Machine-learning estimates, not calculations

We ran estimated HSE06 on aluminum at a zirconium site next to strontium in place of one hafnium atom in Hf0.5Zr0.5O2 in hafnia's polar orthorhombic form, with Hf and Zr in alternate (001) planes (remark: shallow levels aren't counted) and found that its 0/-1 transition level relative to the CBM (downward) is 4.52 eV.
When the La_Hf-Cr_i pair in monoclinic HfO2 is calculated with surrogate HSE06 (remark: shallow levels aren't counted), the transition level below conduction band (0/-1) is 1.69 eV.
We ran ML-HSE06 on P on the Si sublattice paired with an extra Be atom between lattice sites at nearest-neighbour distance in 4H-SiC (remark: shallow levels aren't counted) and found that its charge transition level (+3/+1) below the conduction band minimum is 1.85 eV.